# Properties predicted by machine learning

[ML-r²SCAN with HSE06 band edges] chalcopyrite magnesium germanium arsenide, Sb at the Ge position (remark: further charges may be stable): (0/-) CTL above the VBM = 1.49 eV
[ML-r²SCAN+rVV10] LiF(100) (Fm-3m) grown on Mo(110) (Im-3m) (remark: this method failed a lab check): W_sep = 0.59 J m⁻²
[ML-r²SCAN+rVV10] Td-MoTe2/single-layer α-In2Se3 (octahedral In down) contact: unrelaxed W_sep = 0.27 J m⁻²
[an ML model of a dielectric-dependent hybrid + spin-orbit coupling] Sr0.5Ca0.5SnO3/NaNbO3 on SrHf0.25Sn0.75O3(001) (remark: this method failed a lab check): CBO (NaNbO3 relative to Sr0.5Ca0.5SnO3) = -0.59 eV
[ML-r2SCAN] Cr3Ta in Cm: bulk modulus K = 163 GPa
[ML-r2SCAN] NAu2 in Pnma: electrical resistivity at 300 K = 25.6 μΩ·cm
[ML-r²SCAN, quasi-harmonic to first order] Rh8Si in I4/mmm: average linear CTE at room temperature (r2SCAN) = 9.1 10⁻⁶/K
[ML-r2SCAN] Bi2SrO6 in P-31m, (0001) surface plane, from the bulk band edges: ionization potential = 5.73 eV
[ML-G0W0 with spin-orbit coupling] LiTl2AgTe2 in Ibam: estimated band gap Eg = 1.12 eV
[ML-r²SCAN with HSE06 band edges] TaV2/3C-SiC(100) metal-semiconductor junction (remark: this method failed a lab check): electron injection barrier = 0.31 eV
[ML-r²SCAN with hybrid band edges] amorphous Nd0.7Ta0.3O1.8 deposited on 4H-SiC (remark: a learned potential made the glass; this method failed a lab check; 4f levels left out): CBO (Nd0.7Ta0.3O1.8 relative to 4H-SiC) = 0.24 eV
[ML-r2SCAN] Sr2MgAuN in P4/mmm: formation energy from the elements = -0.66 eV atom⁻¹
[an ML model of a dielectric-dependent hybrid + spin-orbit coupling] interface of Ca0.5Ba0.5HfO3 with Sr0.5Pb0.5Zr0.25Sn0.75O3, (001) orientation, at the in-plane lattice constant of SrTiO3 (remark: this method failed a lab check): CBO (Sr0.5Pb0.5Zr0.25Sn0.75O3 relative to Ba0.5Ca0.5HfO3) = -0.77 eV
[an ML model of a learned potential] As22Sb17S61 glass: specific mass = 3.48 g/cm^3
[ML-r2SCAN] K2LiCaC6N6 in Fm-3m: formation energy from the elements = -0.30 eV atom⁻¹
[ML-r2SCAN] LiBe2NbO4 in P63/mmc: estimated band gap Eg = 2.15 eV